Values estimated by a neural network.

Formula & Space group & Theory & DOS(E$_{F}$) [per eV per atom] \\
\hline
B2 Co5 Ge1 Ta2 & P4/mbm, tetragonal & ML-r²SCAN & 0.459 \\